# Approximate values from a learned model for possibly hypothetical materials

Task: estimate the ML-r²SCAN result for the (103) surface of FeAu2Al2 [I4/mmm].
Answer: electron work function 4.6 eV

Task: estimate the ML-r²SCAN result for a (201)-oriented CrNiP surface [Pnma].
Answer: electron work function 4.4 eV

Q: What does ML-r²SCAN give for a (110)-oriented FeRh5Ir6 surface [Immm]?
A: The electron work function is 4.9 eV.

Task: estimate the ML-r2SCAN+rVV10 result for a (11-20)-oriented LiRhTe2 surface [P-3m1].
Answer: electron work function 4.6 eV

Task: estimate the ML-GGA-PBEsol result for a (0001)-oriented K2La6AlTc3C8 surface [P-3].
Answer: electron work function 2.4 eV

Q: What does ML-r²SCAN give for a (013)-oriented FePtSi surface [Pnma]?
A: The electron work function is 4.8 eV.

Task: estimate the ML-r²SCAN result for a (11-20)-oriented Sb3Pd5 surface [R-3m].
Answer: electron work function 4.7 eV

Q: What does ML-r²SCAN give for a (001)-oriented Sr4Zn3Ge surface [Amm2]?
A: The electron work function is 2.4 eV.

Task: estimate the ML-r²SCAN result for the (131) surface of Sr2Ir3 [Cmce].
Answer: electron work function 3.0 eV

Task: estimate the ML-r2SCAN+rVV10 result for the (100) surface of ZnNbS5 [P21/m].
Answer: electron work function 4.9 eV

Task: estimate the ML-r2SCAN+rVV10 result for a (11-20)-oriented LiIr2 surface [P-3m1].
Answer: electron work function 4.3 eV

Task: estimate the ML-r2SCAN+rVV10 result for a (100)-oriented Ba2Ac2GeSe2Te surface [Pmma].
Answer: electron work function 2.9 eV

Q: What does ML-r²SCAN give for a (11-22)-oriented Zr5Al4 surface [P6_3/mcm]?
A: The electron work function is 3.8 eV.

Task: estimate the ML-r²SCAN result for the (310) surface of Ta2PB2 [P4/mbm].
Answer: electron work function 4.3 eV

Task: estimate the ML-r²SCAN result for the (110) surface of K2Pt2Ge [C2221].
Answer: electron work function 2.0 eV

Task: estimate the ML-r²SCAN result for the (150) surface of HfPdCd2 [Cmcm].
Answer: electron work function 4.1 eV

Task: estimate the ML-r²SCAN result for a (311)-oriented VMn2Co3Ge3 surface [Pmma].
Answer: electron work function 4.5 eV

Q: What does ML-r²SCAN give for a (110)-oriented TaRe2N surface [P4/nmm]?
A: The electron work function is 4.5 eV.

Task: estimate the ML-r²SCAN result for the (213) surface of Rh4In3Sn [I4/mmm].
Answer: electron work function 4.5 eV

Q: What does ML-r²SCAN give for the (0001) surface of HfSnInO [P-3m1]?
A: The electron work function is 4.3 eV.

Task: estimate the ML-r²SCAN result for a (010)-oriented Mn3Zn4Fe2Re3 surface [Fmm2].
Answer: electron work function 4.4 eV

Task: estimate the ML-r²SCAN result for a (210)-oriented CsB6 surface [Pm-3m].
Answer: electron work function 3.2 eV

Q: What does ML-r²SCAN give for a (10-11)-oriented TiVW2C4 surface [R-3m]?
A: The electron work function is 3.8 eV.

Q: What does ML-r²SCAN give for a (212)-oriented FeNi2Pt surface [P4/mmm]?
A: The electron work function is 4.6 eV.